# ML estimates for real and hypothetical materials (not first-principles results)

With ML-r²SCAN shifted to the HSE06 gap, we obtain for monoclinic silver nitrite (AgNO₂) (P2₁/c, No. 14) a direct-transition absorption onset at α = 1 × 10⁴ cm⁻¹ of 3.27 eV.

Calculations on orthorhombic YTiAu₂ (Amm2, No. 38) with ML-DFT-r2SCAN yield a reflectance at 450 nm of 46.6 %.

Calculations on F on the S site (F_S) in rhombohedral CdAlSbS (R3m, No. 160) (growth conditions giving the lowest defect formation energy) with ML-r²SCAN+rVV10 with HSE06 band edges (remark: further charges may be stable) yield an energy of formation for net charge -1 with the electron chemical potential at the VBM of 2.64 eV.

With ML-DFT-r2SCAN, we obtain for tetragonal Ca₂Y₂Mg₂Mn₃Cu₃Ge₈ (P4̄m2, No. 115) an absorption cross section per particle volume (C_abs/V) for a small sphere immersed in water, 400 to 700 nm of 12.9 μm²/μm³.

Calculations on MgGaAl (I41/amd) with ML-DFT-r2SCAN yield an imaginary part of the dielectric constant due to interband transitions at 1.25 eV of 30.9.

With ML-DFT-r2SCAN, we obtain for trigonal Mg₄Pt₂Zn₃ (P3̄m1, No. 164) a real dielectric function ε_1(633 nm) of -10.6.

With ML-r²SCAN+rVV10 and r²SCAN, we obtain for cubic rubidium bromide (RbBr) (Pm3̄m, No. 221) an IR intensity summed over all modes of 113 km/mol.

With ML-r²SCAN+rVV10, we obtain for Ca4K3In8 (P-4m2) a mean imaginary dielectric constant ε₂ due to interband transitions at wavelengths of 800 to 2500 nm of 27.6.